# Surrogate-model predictions for real and hypothetical materials (not first-principles results)

Sr2NF [No. 141]
functional: ML-r²SCAN
conduction-band effective mass: 0.35 mₑ

interface of In0.1875Ga0.8125As0.6875Sb0.3125 with Ga0.25Al0.75Sb on In0.4375Al0.5625As(001)
functional: ML-HSE06 + SOC
remark: this method failed a lab check
valence band offset ΔEv (positive if lower in Al0.75Ga0.25Sb): -0.24 eV

C7H7IN2O3 [P-1], (001) surface
functional: ML-r²SCAN
ionization energy: 5.76 eV

Pr2Te2S(001) slab [No. 15]
functional: ML-r²SCAN+rVV10
remark: 4f levels left out
ionization energy: 5.43 eV

a-Al–Hf–Zr–O (19.8 at.% Al, 8.4 at.% Hf, 8.4 at.% Zr and 63.4 at.% O)
functional: ML-r²SCAN+rVV10
remark: a learned potential made the glass
energy of formation: -3.45 eV per atom

SiAs2 [Pbam], O on As's site
functional: ML-r²SCAN+rVV10 with HSE06 band edges
remark: further charges may be stable
transition level ε(1+/0) measured from the VBM: 0.41 eV

amorphous Sb60S30Se10
functional: ML-r²SCAN with HSE06's shift
remark: a learned potential made the glass; this method failed a lab check
estimated optical band gap (Tauc): 0.60 eV

AlInP2(100) [zincblende (110)]/BaSnO3(100)
functional: ML-r²SCAN+rVV10 with HSE06 band edges
valence band offset ΔEv (positive if lower in BaSnO3): 2.27 eV

Y6S5 [No. 12]
functional: ML-r²SCAN+rVV10
formation energy per atom: -2.11 eV per atom

Sr4Zn3Ni15Ir11 [P3m1]
functional: ML-r²SCAN
estimated electronic band gap: 0.00 eV

monolayer SnO on Re(0001)
functional: ML-r²SCAN+rVV10 with HSE06 band edges
remark: this method failed a lab check
ΦBn: 1.59 eV

a-Si–Zr–Ti–O (25.7 at.% Si, 5 at.% Zr, 2.7 at.% Ti and 66.7 at.% O)
functional: ML-r²SCAN+rVV10
remark: a learned potential made the glass
energy of formation: -3.08 eV per atom

a-GeSiSe (atomic ratio Ge:Si:Se = 14:54:32)
functional: ML-r²SCAN+rVV10
remark: a learned potential made the glass
mass density: 3.54 g/cm³

KSrTaSe4 [P21/m], (011) surface
functional: ML-r²SCAN+rVV10
ionization energy: 5.05 eV

Cu9PdNi2 [No. 123]
functional: ML-r²SCAN
formation energy per atom: -0.01 eV per atom

Al5Mn8Li3(210) slab [No. 221]
functional: ML-r²SCAN
surface energy per unit area: 1.48 J/m2

NbPt2 contact to InAlP2(001)
functional: ML-r²SCAN with HSE06 band edges
remark: this method failed a lab check
ΦBn: 1.10 eV

IrHfAs [No. 62]
functional: ML-r²SCAN
bulk modulus B: 207 GPa

La(001) on a ZrO2(110) (polar orthorhombic hafnia structure) substrate
functional: ML-r²SCAN+rVV10
remark: this method failed a lab check
ideal work of separation: 1.86 J/m2

ZnGe2S4 [No. 5]
functional: ML-HSE
estimated electronic band gap: 2.31 eV

R-3m LiCoO2(10-14) on I-4 ZnAl2Te4(100)
functional: ML-r²SCAN+rVV10 with HSE06 band edges
valence band offset ΔEv (positive if lower in ZnAl2Te4): -0.31 eV

Y5PtLa [No. 123]
functional: ML-r²SCAN
electron-phonon resistivity at 300 K: 83 μΩ cm

Rb2NaCaCl5 [Cmc21]
functional: ML-HSE
estimated electronic band gap: 6.31 eV

interface of Zn0.875Hg0.125Te with Ga0.9375In0.0625Sb on AlAs0.55Sb0.45(001)
functional: ML-HSE06 + SOC
remark: this method failed a lab check
valence band offset ΔEv (positive if lower in In0.0625Ga0.9375Sb): -0.66 eV

amorphous Si75Mg19Y6 oxide
functional: ML-r²SCAN
remark: a learned potential made the glass
ΔEf: -2.96 eV per atom

W4Nb4GaCs3O24 [No. 1]
functional: ML-r²SCAN+U
shear modulus: 36.9 GPa

interface of β-Al0.25In0.5Ga1.25O3 with β-Ga1.75Al0.25O3 on β-Al1.25Ga0.75O3(001)
functional: an ML model of a dielectric-dependent hybrid + SOC
remark: this method failed a lab check
valence band offset ΔEv (positive if lower in β-Al0.25Ga1.75O3): 0.28 eV

interface of Al0.375In0.625As with ZnTe0.1875Se0.8125 on InP(110)
functional: ML-HSE06 + SOC
remark: this method failed a lab check
valence band offset ΔEv (positive if lower in ZnSe0.8125Te0.1875): 0.47 eV

As [No. 194], single tantalum impurity atom
functional: ML-r²SCAN
solution energy relative to the elemental solute: 1.18 eV

Nb5O12Br [Pmma]
functional: ML-r²SCAN
conduction-band effective mass: 0.66 mₑ

Nb3Ba4GeO7(103) slab [No. 121]
functional: ML-r²SCAN+rVV10
electron work function: 2.36 eV

amorphous Hf0.6Ta0.4O2.2 on 4H-SiC
functional: ML-r²SCAN with hybrid band edges
remark: a learned potential made the glass; this method failed a lab check
conduction-band offset ΔEc (barrier for electrons): 0.58 eV